formula & symmetry & theory & remark & result \\
\hline
CsRbGa$_{6}$Si$_{2}$Sb$_{4}$ & Pmn2$_{1}$, no. 31 & ML-r2SCAN & - & average LTC at 300 K excluding isotope scattering, from r2SCAN Boltzmann transport calculations 1.64 W/m-K \\
In0.25Al0.75N/Al0.125Ga0.875N on GaN(0001) & - & ML-HSE06 + SOC & this method failed a lab check & ΔE$_{c}$ (Al$_{0.125}$Ga$_{0.875}$N relative to In$_{0.25}$Al$_{0.75}$N) 0.07 eV \\